Machine-learned estimates follow: all values approximate what the named method would give, and none is a calculation or measurement. Some random noise has been added.

Question: For a vacancy of In next to Cd on In's site in bixbyite In2O3 (Ia-3), what is the pairing energy (neutral pair from neutral constituents, positive if bound) in estimated HSE06 hybrid DFT? Answer: 0.2 eV.
Density functional theory with estimated r2SCAN meta-GGA puts the interface segregation energy for one vanadium atom in an interstitial position at an interface site in the ZrGe2 (C49)/SiGe(001) stack (remark: an idealized interface) at -2.95 eV.
Estimated HSE06 hybrid DFT puts the E_bind (neutral defects, energy cost of separating the pair) for Na on Si's site next to interstitial Al in zinc-blende SiGe (F-43m, an ordered alloy) at 4.41 eV.
Entry for Te at a site normally held by Si at the interface between ZrVSi (relaxed from COD 9008332) and Si(110) (remark: an idealized interface): estimated r2SCAN meta-GGA dopant segregation energy (positive if the dopant prefers the semiconductor interior to every interface site) = -2.7 eV.
Result for the vacancy-centred P3V cluster in diamond cubic Si (Fd-3m), estimated HSE06 hybrid DFT level, total neutral-cluster binding energy: 4.57 eV.
Next is an Al–Sn defect pair (Al_{i}–Sn_{Cu}) in cuprite Cu2O, where estimated HSE06 hybrid DFT puts the binding energy (positive if they attract) (between neutral defects) at about 1.07 eV.
Checked the estimated r2SCAN meta-GGA segregation energy for substitutional Sb at the Si(001) face beneath a layer of Er (remark: an idealized interface) and got about -1.63 eV.
For a system consisting of an extra Zn atom between lattice sites at the buried interface of Li-covered Si(001) (remark: an idealized interface), the estimated r2SCAN meta-GGA interface segregation energy is about -2.3 eV.
In the estimated r2SCAN meta-GGA description of Mo at an interstitial site at the buried interface of NbGe2-covered Si(001) (remark: an idealized interface), the segregation energy per atom (most stable interface position minus a position inside the semiconductor) is -1.9 eV.
Here the interface segregation energy for Sn substituting for Ge where IrGe (MnP type) meets Ge(110) (remark: an idealized interface) is given by estimated r2SCAN meta-GGA as -0.2 eV.
We consider Ga on In's site next to N on P's site in zinc-blende InP (F-43m), for which the estimated HSE06 hybrid DFT E$_{bind}$ for neutral defects (energy cost of separating the pair) is -0.08 eV.
What does estimated r2SCAN meta-GGA give for the solute segregation energy (energy with the dopant at its preferred interface site less that with it in the semiconductor) of an interstitial Sc atom at the plane of contact between TiSi and Ge(110) (remark: an idealized interface)? -2.48 eV.
Using estimated HSE06 hybrid DFT, we find that the binding energy of the complex (energy cost of separating the pair) for neutral pair from neutral constituents for S_O–Hf_i in cubic Y2O3 is 0.4 eV.
Turning to polar orthorhombic hafnia-type HfO2(110) coated with Ta(110), with B at a coverage of 0.89 ML at the boundary (remark: not checked against measurements), the estimated r2SCAN meta-GGA relaxed separation work amounts to 1.0 J/m^2.
